PuPb3Na2S6 [C2/m, No. 12] by ML-r²SCAN+rVV10 → CB1–CB2 separation within the CBM spin channel 0.01 eV
Co2BaF6 [P-31m, No. 162] by ML-r²SCAN+U → CB1–CB2 separation within the CBM spin channel 0.02 eV
TiVO7N [Pmmn, No. 59] by ML-r²SCAN+rVV10 → CB1–CB2 separation within the CBM spin channel 0.02 eV
PuAcNa2Te4 [P2/m, No. 10] by ML-r²SCAN+rVV10 → CB1–CB2 separation within the CBM spin channel 0.01 eV
FeNiBi2O6 [R3, No. 146] by ML-r²SCAN+U → CB1–CB2 separation within the CBM spin channel 1.69 eV
mullite-type Mn2GdO5 by ML-r²SCAN+U → CB1–CB2 separation within the CBM spin channel 0.02 eV
CoEr2BaO5 [Immm, No. 71] by ML-r²SCAN+U → CB1–CB2 separation within the CBM spin channel 0.66 eV
NiNd2Ge2O8 [Cm, No. 8] by ML-r2SCAN → CB1–CB2 separation within the CBM spin channel 0.27 eV
YNiTiP3O12 [Cm, No. 8] by ML-r²SCAN+U → CB1–CB2 separation within the CBM spin channel 0.03 eV
Ag2VO8P2 [P21/c, No. 14] by ML-r²SCAN+U → CB1–CB2 separation within the CBM spin channel 0.00 eV
La3Mn3VCdF22 [Cmce] by ML-r²SCAN+U → CB1–CB2 separation within the CBM spin channel 0.01 eV
MoCs2ICl5 [I4mm, No. 107] by ML-r²SCAN+U+rVV10 → CB1–CB2 separation within the CBM spin channel 1.35 eV
Au3Ag3Fe3Cr6Na2O18 [P-6m2, No. 187] by ML-r²SCAN+U → CB1–CB2 separation within the CBM spin channel 0.00 eV
VMgCl4 [C2/c, No. 15] by ML-r²SCAN+U → CB1–CB2 separation within the CBM spin channel 0.01 eV
Mo2O3(PO4)2 [Fmm2] by ML-r²SCAN+U → CB1–CB2 separation within the CBM spin channel 0.02 eV
CuCeO3 [P21/m, No. 11] by ML-r²SCAN+U → CB1–CB2 separation within the CBM spin channel 0.02 eV
ordered Cs0.5Rb0.5LiCeTe3 [C2/m, No. 12] by ML-r²SCAN+rVV10 → CB1–CB2 separation within the CBM spin channel 0.00 eV
UCuNaS3 [Cmcm, No. 63] by ML-r²SCAN+rVV10 → CB1–CB2 separation within the CBM spin channel 0.03 eV
K3LiNi4H12C12O24 [P-1, No. 2] by ML-r²SCAN+U → CB1–CB2 separation within the CBM spin channel 0.02 eV
K3Li2PuO6 [C2/m] by ML-r2SCAN → CB1–CB2 separation within the CBM spin channel 0.02 eV
Ni2AlMn2ScO12 [P-1, No. 2] by ML-r²SCAN+U → CB1–CB2 separation within the CBM spin channel 0.06 eV
CrGeSe3 [R-3, No. 148] by ML-r²SCAN+rVV10 → CB1–CB2 separation within the CBM spin channel 0.19 eV
InNiLiF6 [P42nm, No. 102] by ML-r²SCAN+U → CB1–CB2 separation within the CBM spin channel 0.47 eV
GdLa2Se3ICl2 [C2/m, No. 12] by ML-r²SCAN+rVV10 → CB1–CB2 separation within the CBM spin channel 0.08 eV
Gd2Te2O7 [Fd-3m] by ML-r2SCAN → CB1–CB2 separation within the CBM spin channel 0.18 eV
AlCoF5 [C2/c] by ML-r²SCAN+U → CB1–CB2 separation within the CBM spin channel 0.36 eV
HfNp2Rb2Se6 [C2/m, No. 12] by ML-r²SCAN+rVV10 → CB1–CB2 separation within the CBM spin channel 0.21 eV
GaCu2GdSr2S7 [Ima2, No. 46] by ML-r2SCAN → CB1–CB2 separation within the CBM spin channel 0.02 eV
Mo3VInS8 [R3m, No. 160] by ML-r2SCAN → CB1–CB2 separation within the CBM spin channel 0.21 eV
BiNiSr2O6 [P-1, No. 2] by ML-r²SCAN+U → CB1–CB2 separation within the CBM spin channel 0.86 eV
CrPdAg2O6 [P-3m1, No. 164] by ML-r2SCAN → CB1–CB2 separation within the CBM spin channel 0.04 eV
Na2MoBr6 [R-3] by ML-r²SCAN+U+rVV10 → CB1–CB2 separation within the CBM spin channel 2.11 eV